Q: What does ML-r2SCAN give for Na in Ru at 900 K?
A: The free energy of segregation to grain boundaries is -0.92 eV.

Task: estimate the ML-r2SCAN result for the Pt host with Ti solute at T = 700 K.
Answer: free energy of segregation to grain boundaries 0.03 eV

Task: estimate the ML-r2SCAN result for the Cu host with Ca solute at T = 650 K.
Answer: free energy of segregation to grain boundaries -1.36 eV

Task: estimate the ML-r2SCAN result for the Pd host with Au solute at T = 450 K.
Answer: free energy of segregation to grain boundaries -0.17 eV

Task: estimate the ML-r2SCAN result for Ir in Au at 750 K.
Answer: free energy of segregation to grain boundaries -0.06 eV

Task: estimate the ML-r2SCAN result for the Ti host with Te solute at T = 700 K.
Answer: free energy of segregation to grain boundaries -0.44 eV

Task: estimate the ML-r2SCAN result for the Rh host with C solute at T = 600 K.
Answer: free energy of segregation to grain boundaries -0.75 eV

Q: What does ML-r2SCAN give for the W host with Tl solute at T = 650 K?
A: The free energy of segregation to grain boundaries is -1.88 eV.

Task: estimate the ML-r2SCAN result for the Ta host with V solute at T = 600 K.
Answer: free energy of segregation to grain boundaries -0.36 eV

Q: What does ML-r2SCAN give for Y in Mo at 800 K?
A: The free energy of segregation to grain boundaries is -1.41 eV.

Task: estimate the ML-r2SCAN result for Li in Cu at 850 K.
Answer: free energy of segregation to grain boundaries -0.23 eV

Q: What does ML-r2SCAN give for the Rh host with Ru solute at T = 650 K?
A: The free energy of segregation to grain boundaries is -0.10 eV.